Surrogate-model predictions

When the sulfur–calcium complex (SO–CaMg) in periclase (MgO) is calculated with ML-DFT-HSE06 (remark: shallow levels aren't counted), the transition level above valence band (+4/+3) is 0.14 eV.
We ran surrogate DFT-HSE06 on interstitial Cu next to interstitial Si in diamond cubic Si [Fd-3m] (remark: shallow levels aren't counted) and found that its transition level above valence band (0/-1) is 0.95 eV.
When the chlorine–beryllium complex (Cl(i)–Be(Ga)) in beta-Ga2O3 [C2/m] is calculated with surrogate DFT-HSE06 (remark: shallow levels aren't counted), the transition level above valence band (+1/0) is 0.77 eV.
We ran surrogate DFT-HSE06 on the nitrogen–iodine complex (NO–IO) in baddeleyite-type HfO2 (remark: shallow levels aren't counted) and found that its transition level above valence band (+4/+2) is 1.31 eV.
We ran ML-predicted DFT-HSE06 on the indium–aluminum complex (InSi–AlSi) in β-Si3N4 [P63/m] (remark: shallow levels aren't counted) and found that its transition level above valence band (-1/-2) is 1.53 eV.
We ran ML-estimated DFT-HSE06 on Cl on O's site next to interstitial vanadium (V, which isn't a vacancy) in alpha-Al2O3 [R-3c] (remark: shallow levels aren't counted) and found that its transition level above valence band (+1/0) is 6.61 eV.
We ran ML-estimated DFT-HSE06 on the manganese–vacancy complex (Mn(i)–V(Si)) in zinc blende Si0.5Ge0.5 [F-43m] (modeled as an ordered alloy) (remark: shallow levels aren't counted) and found that its transition level above valence band (+1/0) is 0.14 eV.
We ran ML-DFT-HSE06 on the nickel–carbon complex (Ni(i)–C(Si)) in 4H-SiC (remark: shallow levels aren't counted) and found that its transition level above valence band (0/-1) is 2.75 eV.
We ran ML-predicted DFT-HSE06 on Ga on Zr's site next to S on O's site in HfZrO4 [Pc] (an ordered alloy) (remark: shallow levels aren't counted) and found that its transition level above valence band (+3/+1) is 2.02 eV.
When the nickel–manganese complex (Ni(i)–Mn(i)) in baddeleyite (ZrO2) is calculated with ML-DFT-HSE06 (remark: shallow levels aren't counted), the transition level above valence band (+1/0) is 3.55 eV.
We ran surrogate DFT-HSE06 on the tungsten–beryllium complex (W(i)–Be(W)) in 2H-WSe2 (remark: shallow levels aren't counted) and found that its transition level above valence band (+1/0) is 0.04 eV.
We ran estimated DFT-HSE06 on Ge on B's site next to a vacancy of N in h-BN [P63/mmc] (remark: shallow levels aren't counted) and found that its transition level above valence band (+1/0) is 1.85 eV.
We ran ML-estimated DFT-HSE06 on Al on As's site next to interstitial Be in zinc-blende AlAs [F-43m] (remark: shallow levels aren't counted) and found that its transition level above valence band (+1/0) is 0.77 eV.
When Ga on Si's site next to Te on O's site in α-quartz SiO2 [P3221] is calculated with surrogate DFT-HSE06 (remark: shallow levels aren't counted), the transition level above valence band (+3/+1) is 1.01 eV.
We ran estimated DFT-HSE06 on the chromium–calcium complex (Cr(i)–Ca(Ti)) in rutile TiO2 [P42/mnm] (remark: shallow levels aren't counted) and found that its transition level above valence band (+1/0) is 1.78 eV.
When the iron–yttrium complex (Fe(i)–Y(Al)) in wurtzite AlN [P63mc] is calculated with ML-DFT-HSE06 (remark: shallow levels aren't counted), the transition level above valence band (0/-1) is 5.59 eV.